Formula  Space group  Case  Method  Result
VAlFe2O6  P1, #1  at a temperature of 300 K  ML-r2SCAN+U  lattice contribution to thermal conductivity in the isotopically pure limit 8 W/mK
GaMo4Te4Se4  F-43m  -  ML-r2SCAN+rVV10  r2SCAN-BTE orientationally averaged lattice thermal conductivity at 300 K in the isotopically pure limit 6 W/mK
MnBi2CaO6  R3, #146  at a temperature of 300 K  ML-r2SCAN+U  lattice contribution to thermal conductivity in the isotopically pure limit 1.9 W/mK
Ba2MgCuGe2O8  Pnma  -  ML-DFT-r2SCAN  r2SCAN-BTE orientationally averaged lattice thermal conductivity at 300 K in the isotopically pure limit 2.4 W/mK
Ni(VO)2(PO4)2·4H2O  I4/m, #87  at a temperature of 300 K  ML-r2SCAN+U  lattice contribution to thermal conductivity in the isotopically pure limit 4 W/mK
SrGeF6  R-3, #148  at a temperature of 300 K  ML-DFT-r2SCAN  lattice contribution to thermal conductivity in the isotopically pure limit 1.1 W/mK
Zn3MnCr8Se16  R3m  temperature: 300  ML-DFT-r2SCAN  r2SCAN-BTE orientationally averaged lattice thermal conductivity at 300 K in the isotopically pure limit 11 W/mK
LaBe2LiO4  I-42m, #121  temperature: 300  ML-DFT-r2SCAN  r2SCAN-BTE orientationally averaged lattice thermal conductivity at 300 K in the isotopically pure limit 8 W/mK
In5CuTe3PdS2  P21, #4  -  ML-DFT-r2SCAN  r2SCAN-BTE orientationally averaged lattice thermal conductivity at 300 K in the isotopically pure limit 1.4 W/mK
MoLu6O12  R-3, #148  -  ML-DFT-r2SCAN  r2SCAN-BTE orientationally averaged lattice thermal conductivity at 300 K in the isotopically pure limit 3.1 W/mK
Zn2TeS  R3m  temperature: 300  ML-r2SCAN+rVV10  r2SCAN-BTE orientationally averaged lattice thermal conductivity at 300 K in the isotopically pure limit 11 W/mK
ordered Cd0.5Zn0.5O  R-3m, #166  at a temperature of 300 K  ML-DFT-r2SCAN  lattice contribution to thermal conductivity in the isotopically pure limit 5 W/mK
Sc2Mg3Y6S15  I41/amd, #141  -  ML-DFT-r2SCAN  r2SCAN-BTE orientationally averaged lattice thermal conductivity at 300 K in the isotopically pure limit 5 W/mK
Nb2Sn2O7  Fmmm, #69  at a temperature of 300 K  ML-DFT-r2SCAN  lattice contribution to thermal conductivity in the isotopically pure limit 1.7 W/mK
CoFe2K6Si3O12  P-1, #2  at a temperature of 300 K  ML-r2SCAN+U  lattice contribution to thermal conductivity in the isotopically pure limit 1.2 W/mK
Co2MoTiSi2  I-42d, #122  -  ML-DFT-r2SCAN  r2SCAN-BTE orientationally averaged lattice thermal conductivity at 300 K in the isotopically pure limit 30 W/mK